compound & space group & case & theory & E$_{m}$ [eV] \\
\hline
Ce$_{3}$Y$_{3}$In$_{2}$Fe$_{2}$S$_{14}$ & P6$_{3}$ & interstitial In diffusion, ion charge: 1, path: the easiest & ML-r2SCAN on a learned potential's paths & 0.65 \\
AlCrGa$_{2}$B$_{2}$ & P3 & Ga vacancy (Vac$_{\mathrm{Ga}}$) diffusion, path: the easiest & ML-r2SCAN on a learned potential's paths & 0.57 \\
tantalum digermanide & C2/m & Ge vacancy (Vac$_{\mathrm{Ge}}$) diffusion, path: the easiest & ML-r2SCAN on a learned potential's paths & 0.37 \\
cubic lanthanum gallate & - & La vacancy (Vac$_{\mathrm{La}}$) diffusion, ion charge: 3, path: the easiest & ML-r2SCAN on a learned potential's paths & 4.43 \\
phosphorus oxynitride & C2 & N vacancy (Vac$_{\mathrm{N}}$) diffusion, ion charge: 2, path: the easiest & ML-HSE06 on a learned potential's paths & 1.58 \\
Ca$_{3}$Ga$_{2}$O$_{6}$ & I4/mmm & O vacancy (Vac$_{\mathrm{O}}$) diffusion, ion charge: -2, path: the easiest & ML-r2SCAN on a learned potential's paths & 0.45 \\
AlSnTaO6 & P-31c & Ta migration by the vacancy mechanism, charge: 1, path: the easiest & ML-HSE06 on a learned potential's paths & 3.31 \\
CrIrGa$_{2}$ & P2$_{1}$/c & interstitial Cr diffusion, path: the easiest & ML-r2SCAN on a learned potential's paths & 0.88 \\
SrLa$_{3}$Mn$_{15}$Si$_{4}$Ge$_{3}$ & P$\bar{4}$2$_{1}$m & Si vacancy (Vac$_{\mathrm{Si}}$) diffusion, path: the easiest & ML-r2SCAN on a learned potential's paths & 1.71 \\
KCaAs3O9 & P-6c2 & K migration by the interstitial mechanism, charge: 1, path: the easiest & ML-r2SCAN on a learned potential's paths & 0.75 \\
V$_{3}$TaN & Cmcm & N vacancy (Va$_{\mathrm{N}}$) diffusion, path: the easiest & ML-r2SCAN on a learned potential's paths & 2.95 \\
Li8TaAs7O24 & R3 & Li migration by the vacancy mechanism, charge: 1, path: the easiest & ML-r2SCAN on a learned potential's paths & 0.98 \\